# Estimates from a network trained on simulations (not calculations)

When NaCuVO4 (space group Pnma) is calculated with ML-HSE, the high-frequency dielectric constant is 3.8.

We ran ML-r²SCAN on the (102) surface plane of beryllium diphosphide (space group P4_32_12) (from the bulk band edges) and found that its valence band maximum below the vacuum level is 5.7 eV.

We ran ML-HSE on the (101) surface plane of Li2HgGeTe4 (space group I-42m) (from the bulk band edges) and found that its valence band maximum below the vacuum level is 5.4 eV.

We ran ML-r2SCAN+rVV10 on the Pt3Sn(111)/PtTe2 monolayer contact and found that its work of adhesion W_adh for rigid separation is 1.4 J/m².